Approximate values: calculated results with some random noise added.

With the approximate r2SCAN+rVV10 with HSE06 band edges functional, the electron barrier from the lower sheet into the upper for a CdI2/PtSe2 heterobilayer works out to 0.4 eV.
The value we adopt for the approximate r2SCAN+rVV10 with HSE06 band edges hole barrier from the lower sheet into the upper of HfNBr on PtSe2 (remark: this method failed a lab check: barrier for holes) is about 0.9 eV.
In approximate r2SCAN+rVV10 with HSE06 band edges, the conduction offset (film less substrate) associated with cubic Cu3NbS4(100) on top of tetragonal TmOI(001) (remark: 4f levels left out) is about -0.01 eV.
When B substituting for Ge or Si at the Si0.5Ge0.5/Si(111) heterointerface (1.95 × 10¹⁴ atoms per square centimeter) (remark: the alloy is an ordered stand-in) is treated with approximate r²SCAN, the segregation energy (from the interior of Si) is about -0.19 eV.
Our approximate r2SCAN+rVV10 with HSE06 band edges estimate of the electron barrier for tetragonal MoSi2(110) deposited on orthorhombic MgB7(001) (remark: this method failed a lab check: a barrier's change between two metals on one substrate) is about 0.26 eV.
Note that the approximate HSE06 transition level below conduction band (+2/0) for a S–vacancy defect pair (S_O–V_O) in β-gallium oxide (C2/m) is about 1.3 eV.
The hole barrier from the first layer into the second for an Al0.25Ga0.75As0.875P0.125/AlAs heterostructure, strained to GaAs (001), according to approximate HSE06 + SOC, is 0.48 eV.
Result for a CdCl2/PtTeSe heterobilayer (remark: this method failed a lab check: barrier for holes), approximate r2SCAN+rVV10 with HSE06 band edges level, hole barrier from the lower sheet into the upper: 2.98 eV.
System: diffusion of Mo-site Mn via Mo vacancies in bcc molybdenum; functional: approximate r²SCAN; activation energy of diffusion: about 4.20 eV.
If approximate HSE06 is used for a Zr–H defect pair (Zr_Ga–H_i) in β-gallium oxide, the resulting binding energy (positive if they attract) (between neutral defects) is 0.32 eV.
The unrelaxed work of separation for Al(100)/1L-GaTe, according to approximate r2SCAN+rVV10, is 0.40 J/m².
For Br_i diffusion in diamond-cubic germanium (q=+1), approximate HSE06 gives the migration barrier (in all three dimensions) as 2.29 eV.
In this work, the valence offset (film less substrate) for P-4m2 AlInAs2(100) [zincblende (110)] on Fd-3m Gd2Ti2O7(110) (remark: 4f levels left out) at the approximate r2SCAN+rVV10 with HSE06 band edges level is about 1.97 eV.
